Machine-learning estimates, not calculations

crystal, space group, system, theory, result
diamond-cubic Ge, Fd-3m, F on Ge's site next to P on Ge's site, ML-predicted HSE, Eb (isolated defects minus complex) for (F(Ge)–P(Ge))¹⁺ formed from F(Ge)⁰ + P(Ge)¹⁺ 1.03 eV
cubic scandium(III) oxide, "Ia-3, no. 206", defect pair of Re replacing Sc and interstitial Li (Re(Sc)–Li(i)), ML-estimated HSE, Eb (isolated defects minus complex) for (Re(Sc)–Li(i))³⁺ formed from Re(Sc)²⁺ + Li(i)¹⁺ -0.34 eV
hexagonal boron nitride, -, defect pair of As replacing B and Mg replacing B (AsB–MgB), ML-HSE, "Eb (isolated defects minus complex) for n-type limit, EF = Ec 0.13 eV"
2H-WS2, P63/mmc, Be on W's site next to Hf on W's site, ML-estimated HSE, Eb (isolated defects minus complex) for (Be(W)–Hf(W))²⁻ formed from Be(W)¹⁻ + Hf(W)¹⁻ 0.54 eV
ZB gallium monoarsenide, -, defect pair of Ge replacing Ga and the As vacancy (GeGa–VAs), ML-estimated HSE, "Eb (isolated defects minus complex) for p-type limit, EF = Ev 0.09 eV"
bromellite (beryllium monoxide), -, defect pair of C replacing O and interstitial H (C(O)–H(i)), surrogate HSE, Eb (isolated defects minus complex) for (C(O)–H(i))⁵⁺ formed from C(O)⁴⁺ + H(i)¹⁺ -1.91 eV
C, Fd-3m, P on C's site next to interstitial Na, ML-HSE, Eb (isolated defects minus complex) for neutral defects 1.39 eV
wurtzite ZnO, P63mc, interstitial F next to interstitial Mn, ML-HSE, Eb (isolated defects minus complex) for neutral defects 2.49 eV